Ca₂Cu₄ZnSi₃ (P-4m2) was studied in ML-r2SCAN, where its C33 equals 145 GPa. La₂MgSi₂ (P4/mbm) was studied in ML-r2SCAN, where its C33 equals 122 GPa. YIr2Si2 (I4/mmm) was studied in ML-r2SCAN, where its C33 equals 307 GPa. Within ML-r2SCAN, Y₃NiPd₂Sn₃ (P-62m) is found to have a C33 of 144 GPa. Within ML-r2SCAN, Hf₂Zn₂Y (Cmmm) is found to have a C33 of 134 GPa. CaYAgSe₂S (Cmcm) was studied in ML-r2SCAN, where its C33 equals 96 GPa. Y₅Sc₄Sn₄ (I4/m) was studied in ML-r2SCAN, where its C33 equals 114 GPa. Within ML-r2SCAN, Y8ScSe4S3 (R3) is found to have a C33 of 124 GPa.